Machine-learning estimates (not calculations).

We ran ML-r²SCAN with HSE06 band edges on lanthanum replacing barium in barium zirconium oxide (BaZrO3) (I4/mcm) (at the defect's most favorable μ limit) (remark: further charges may be stable) and found that its defect formation energy E^f for a mid-gap Fermi level is -1.56 eV.
We ran an ML model of the study of a defect (r²SCAN, against HSE06's band edges) on interstitial H in NaDyO2 (C2/c) (remark: further charges may be stable) and found that its formation energy of the defect with the Fermi level at mid-gap, under growth conditions that favour it is 1.19 eV.
When fluorine replacing oxygen in Al4O7Sn (Pmn21) (at the defect's most favorable μ limit) is calculated with ML-r²SCAN with HSE06 band edges (remark: further charges may be stable), the defect formation energy E^f for a mid-gap Fermi level is 0.60 eV.
We ran ML-r²SCAN+rVV10 with HSE06 band edges on chromium replacing tellurium in Cu2HgSeSiTe3 (Cm) (at the defect's most favorable μ limit) (remark: further charges may be stable) and found that its defect formation energy E^f for a mid-gap Fermi level is 2.20 eV.
We ran ML-r²SCAN with HSE06 band edges on lithium replacing magnesium in copper magnesium tin sulfide (Cu2MgSnS4) (I-42m) (at the defect's most favorable μ limit) (remark: further charges may be stable) and found that its defect formation energy E^f for a mid-gap Fermi level is 0.19 eV.
We ran ML-r²SCAN with HSE06 band edges on Hg vacancy in SrHgAsF (P4/nmm) (in the growth that favours it most) (remark: further charges may be stable) and found that its defect formation energy E^f for a mid-gap Fermi level is 0.68 eV.
We ran an ML model of the study of a defect (r²SCAN, against HSE06's band edges) on chlorine replacing tellurium in BaGa2Te4 (I422) (remark: further charges may be stable) and found that its formation energy of the defect with the Fermi level at mid-gap, under growth conditions that favour it is 0.66 eV.
When an iodine antisite on the silicon site in silicon diiodide (SiI2) (R-3m) is calculated with an ML model of the study of a defect (r²SCAN+rVV10, against HSE06's band edges) (remark: further charges may be stable), the formation energy of the defect with the Fermi level at mid-gap, under growth conditions that favour it is 1.76 eV.